Au5 Pm3 [P-62m, no. 189], (10-11) surface plane
functional: an ML model of the study of adsorption in HSE06+D4 (starting from r2SCAN+rVV10's structures)
adsorption energy of CO by HSE06+D4: -1.3 eV

Ga2TeF4 [P4/nmm]
functional: ML-r2SCAN and r2SCAN+rVV10
electronic permittivity: 4.3

Ba4 Np3 O12 Y1 [C2/m, no. 12]
functional: ML-DFT (r2SCAN)
mean lattice thermal conductivity with one isotope of each element at 300 K by the Boltzmann equation in r2SCAN: 1.9 W/(m K)

Al1 Ce2 Ge3 [Pnnm, no. 58]
functional: ML-DFT (r2SCAN)
plasma frequency: 1.9 eV

Ca23HgAs8(BO3)8 [P3]
functional: ML-r2SCAN, without spin-orbit coupling, averaged at 300 K, over all directions
mean hole mass: 1.9 mₑ

Ru1 Si3 Th2 [Imm2, no. 44]
functional: ML-DFT (r2SCAN)
shear modulus: 53 GPa

Si(111) with an YCu2 overlayer, with Ti segregation
functional: ML-r2SCAN with HSE06 band edges
remark: this method failed a lab check
electron barrier: 0.3 eV

In1 La1 S3 Sc1 [Cmcm, no. 63], indium diffusion via vacancies, ion charge: 1, path: the easiest
functional: ML-r2SCAN on a learned potential's paths
migration barrier: 0.7 eV

RbTcO4 [I41/a]
functional: ML-hybrid DFT (HSE06)
electronic permittivity: 2.6

C5H9ClN6O2 [P-3m1, no. 164]
functional: ML-r2SCAN+rVV10
bulk modulus: 18 GPa

InxGa1−xP (x = 0.5)/GaAs0.125P0.625Sb0.25 heterojunction, coherently strained to (001)-oriented GaAs
functional: ML-HSE06 with spin–orbit coupling
remark: this method failed a lab check
hole barrier from the first layer into the second: -0.5 eV

Fm-3m ScAs(100) on Fm-3m BaSe(100)
functional: ML-r2SCAN+rVV10 with HSE06 band edges
remark: this method failed a lab check
electron barrier: 1.2 eV

CaPtO3(010) covered by tetragonal YSi2(001)
functional: ML-r2SCAN+rVV10
remark: this method failed a lab check
work of separation: 4.7 J/m²

Al0.8125Ga0.1875As0.875P0.125/GaAs0.0625P0.875Sb0.0625 heterojunction, coherently strained to (001)-oriented GaP
functional: ML-HSE06 with spin–orbit coupling
remark: this method failed a lab check
electron barrier from the first layer into the second: 0.4 eV

In1 Nb1 O6 Ti1 [P-31c, no. 163]
functional: ML-DFT (r2SCAN)
static dielectric constant: 42

Ga2 Ni1 Pd1 Sr1 [Im-3m, no. 229]
functional: ML-DFT (r2SCAN)
plasma frequency: 3.9 eV

tetragonal Tm2Ge2O7, (110) surface plane, from the bulk band edges
functional: ML-DFT (r2SCAN)
remark: 4f levels left out
ionization energy: 7.6 eV

SrF2(110) covered by NaLuS2(10-14)
functional: ML-r2SCAN+rVV10
remark: this method failed a lab check
work of separation: 0.9 J/m²

amorphous Se79Al11Y10 oxide
functional: ML-DFT (r2SCAN)
remark: a learned potential made the glass
formation energy: -1.8 eV/atom

melt-quenched amorphous Fe60Si22P7Zr11
functional: ML-DFT (r2SCAN)
remark: a learned potential made the glass; the modulus is about 15% above a fully relaxed glass's
Young's modulus: 150 GPa

Fe3 Sc2 Si1 [P63/mmc, no. 194], Fe–Si exchange defect, charge: 0
functional: ML-DFT (r2SCAN)
energy to exchange two nearby atoms: 1.3 eV

double perovskite Sr2YSbO6, fluorine atom occupying an oxygen lattice site (F_O)
functional: ML-hybrid DFT (HSE06)
remark: further charges may be stable
transition level above valence band (+1/0): 4.5 eV

α-Ga2O3(0001) with a HfB2 overlayer
functional: ML-DFT (r2SCAN)
interface energy: -2.1 J/m²

C1 Os6 V2 [P-3m1, no. 164]
functional: ML-DFT (r2SCAN)
bulk modulus: 360 GPa

glassy 70.4HfO2-23.5Al2O3-6.2SiO2 (mol%)
functional: ML-DFT (r2SCAN)
remark: a learned potential made the glass
static dielectric constant: 14

Al3 As3 Mg1 Se1 [Pmn21, no. 31], (010) surface plane
functional: ML-DFT (r2SCAN)
ionization energy: 5.4 eV

CdAlPS [R3m], Cd vacancy, in the growth that favours it most
functional: ML-r2SCAN with HSE06 band edges
remark: further charges may be stable
formation energy with Fermi level in mid gap: 2.0 eV

glassy Ge18Si9Te73
functional: ML-r2SCAN+D3
remark: a learned potential made the glass
predicted gap without tail states: 1.0 eV

NaCl(100) grown on CdSnAs2(110)
functional: ML-r2SCAN+rVV10 with HSE06 band edges
valence offset (film less substrate): -3.1 eV

Fe1 Ge1 Li2 O4 [Pmn21, no. 31], (010) surface plane, from the bulk band edges
functional: ML-r2SCAN+U
ionization energy: 4.4 eV

amorphous Si83Y17 oxynitride with 24% N
functional: ML-hybrid DFT (HSE06)
remark: a learned potential made the glass
predicted gap with tail states: 4.7 eV

Cu [Fm-3m], dilute Sb solute
functional: ML-DFT (r2SCAN)
heat of solution from its element: 0.9 eV